Estimates from a network trained on simulations for possibly hypothetical materials (not first-principles results).

When Fm-3m Ar(110) on P63/mmc GaS(0001) is calculated with ML-r²SCAN+rVV10 with HSE06 band edges, the valence offset (film less substrate) is -5.03 eV.

We ran ML-r²SCAN+rVV10 with HSE06 band edges on Ca4As2O(103)/La2SiO5(10-1) and found that its valence offset (film less substrate) is 3.75 eV.

When Pnnm RuP2(010) on P-3m1 ZrSe2(0001) is calculated with ML-r²SCAN+rVV10 with HSE06 band edges, the valence offset (film less substrate) is -0.41 eV.

When Ca2Si(001)/ferroelectric orthorhombic HfO2(100) is calculated with ML-r²SCAN+rVV10 with HSE06 band edges, the valence offset (film less substrate) is 4.89 eV.